Machine-learning estimates for materials that may not exist (not simulated directly).

rhombohedral HfNb3OsIr3Ge4 (R3m, No. 160) / ML-r2SCAN / estimated Eg 0.91 eV
tetragonal K2TaBr6(001) (I-4, No. 82) / ML-r2SCAN+rVV10 / ionization potential 4.64 eV
hexagonal In4Al2S9 (P6_3cm, No. 185) / ML-HSE06 / optical permittivity ε_opt 5.99
BaHf(BO3)2 (R-3c), Al on Hf's site / ML-r2SCAN with HSE06 band edges (remark: further charges may be stable) / (1-/0) thermodynamic transition level above the valence band edge 1.44 eV
Hg0.5Mg0.5Se0.125Te0.875/InSb on InSb(110) / ML-HSE06 + spin-orbit coupling (remark: this method failed a lab check) / valence band offset (Hg0.5Mg0.5Se0.125Te0.875 relative to InSb) -0.74 eV
monoclinic YNbO4 (C2/c, No. 15), interstitial I atom / an ML model of the study of a defect (r2SCAN, against HSE06's band edges) (remark: further charges may be stable) / formation energy of the defect with the Fermi level at mid-gap, under growth conditions that favour it 6.43 eV
trigonal Gd6O(2-1-11) (P-31m, No. 162) / ML-r2SCAN / work function Φ 3.20 eV
LuBe4V4InO17 (C2), (210) surface, from the bulk band edges / ML-r2SCAN / ionization potential 8.13 eV
trigonal Tl3Bi2Cl9 (P321, No. 150) / ML-r2SCAN+rVV10 / effective mass of holes 1.28 mₑ
NiGe7O8 (R-3), (3-1-21) surface / ML-r2SCAN+rVV10 / surface energy per unit area 0.50 J m-2
ZnSO4 (Cmcm), at 300 K / ML-r2SCAN+U / κ_lat without phonon-isotope scattering 3.3 W m-1 K-1
1L-Sb2Te3 in contact with VSe2 / ML-r2SCAN+rVV10 with HSE06 band edges (remark: this method failed a lab check) / n-type Schottky barrier height 0.42 eV